These calculated values have been blurred a little, so none is exact.

With the approximate DFT-r2SCAN functional, the partition energy (inside AlN less inside GaN) for C substituting for N at the AlN/GaN(0001) heterointerface (areal density 2.85 × 10¹⁴ cm⁻²) works out to 1.2 eV.
In the case of Be in place of Ge or Si at the interface of Si0.5Ge0.5 on Si(111) (1.95×10¹⁴ per cm²) (remark: the alloy is an ordered stand-in), the partition energy (inside Si0.5Ge0.5 less inside Si) from approximate DFT-r2SCAN is about -0.66 eV.
Note on interstitial F at the In0.5Ga0.5P/GaAs(001) interface (areal density 1.56 × 10¹⁴ cm⁻²): partition energy (inside In0.5Ga0.5P less inside GaAs) with approximate DFT-HSE06 is 0.0 eV.
With the approximate DFT-r2SCAN functional, the partition energy (inside AlAs less inside GaAs) for the Fe-on-Al or Fe-on-Ga substitutional defect at the interface of AlAs on (001) GaAs (areal density 1.56 × 10¹⁴ cm⁻²) works out to 0.04 eV.
If approximate DFT-HSE06 is used for Cu as an interstitial at the interface of Si0.75Ge0.25 on Si(001) (1.69×10¹⁴ per cm²) (remark: the alloy is an ordered stand-in), the resulting partition energy (inside Si0.75Ge0.25 less inside Si) is 0.04 eV.
The short answer is that the approximate DFT-r2SCAN partition energy (inside Ge less inside Si) for interstitial sodium at the interface of germanium grown on (001)-oriented silicon (areal density 1.69 × 10¹⁴ cm⁻²) is about -0.20 eV.
Entry for P substituting for N at the AlN/GaN(0001) heterointerface (areal density 2.85 × 10¹⁴ cm⁻²): approximate DFT-HSE06 partition energy (inside AlN less inside GaN) = 1.32 eV.
Note that the approximate DFT-r2SCAN partition energy (inside In0.25Ga0.75As less inside GaAs) for H as an interstitial at the interface of In0.25Ga0.75As on GaAs(001) (1.56×10¹⁴ per cm²) is about -0.21 eV.
Approximate DFT-r2SCAN predicts the partition energy (inside AlN less inside GaN) for the Cd-on-Al or Cd-on-Ga substitutional defect at the interface of AlN on (0001) GaN (areal density 2.85 × 10¹⁴ cm⁻²) to be 0.10 eV.
Checked the approximate DFT-HSE06 partition energy (inside In0.5Ga0.5As less inside InP) for the N-on-As or N-on-P substitutional defect at the interface of In0.5Ga0.5As on (001) InP (areal density 1.43 × 10¹⁴ cm⁻²) and got 0.1 eV.
For reference, the approximate DFT-r2SCAN partition energy (inside Si0.5Ge0.5 less inside Ge) for Mg substituting for Ge or Si at the interface between Si0.5Ge0.5 and the Ge(001) substrate (areal density 1.55 × 10¹⁴ cm⁻²) (remark: the alloy is an ordered stand-in) is about 0.31 eV.
Approximate DFT-r2SCAN | N in place of Ge or Si at the interface of Si0.5Ge0.5 on Si(111) (1.95×10¹⁴ per cm²) (remark: another sort of site lies lower; the alloy is an ordered stand-in) | partition energy (inside Si0.5Ge0.5 less inside Si) | about 0.02 eV
Result for C substituting for As at the Al0.25Ga0.75As/GaAs(001) heterointerface (areal density 1.56 × 10¹⁴ cm⁻²), approximate DFT-r2SCAN level, partition energy (inside Al0.25Ga0.75As less inside GaAs): -0.2 eV.
